Values estimated by a neural network for known or invented materials.

| Crystal | Symmetry | Theory | Result |
|---|---|---|---|
| CuTi$_{2}$O$_{2}$(SbO$_{4}$)$_{2}$ | P2$_{1}$/c | ML-r2SCAN and HSE06 | electronic permittivity 4.56 |
| Re$_{2}$TcO$_{6}$ | P-31m | ML-r²SCAN | electronic permittivity 15.4 |
| NbV$_{3}$O$_{8}$ | Pnma | ML-r2SCAN+U and HSE06 | electronic permittivity 5.89 |
| LuAlSeS$_{2}$ | R3m | ML-HSE06 | electronic permittivity 5.28 |
| SiTe4O4F20 | I-4 | ML-r²SCAN | electronic permittivity by r2SCAN 2.08 |
| BaAg2O2 | I41/amd | ML-r²SCAN | electronic permittivity by r2SCAN 5.38 |
| SnLu2Se4 | Pnma | ML-r²SCAN | electronic permittivity 8.6 |
| Al$_{14}$FeVO$_{16}$ | Pmmm | ML-r2SCAN+U and HSE06 | electronic permittivity 3.68 |